Estimates, from a fitted model

Does anyone have the ML-estimated refractive index n of KLu0.995Ho0.005F4 handy?
It's 1.4.
Sr(BrO3)2 shows an ML-estimated refractive index n of around 1.52.